Output of a DFT surrogate for known or invented materials (not calculations):

We ran ML-DFT (r2SCAN) on Sr2Ca2P2O (#2) and found that its average linear thermal expansion coefficient at room temperature is 13 10⁻⁶/K.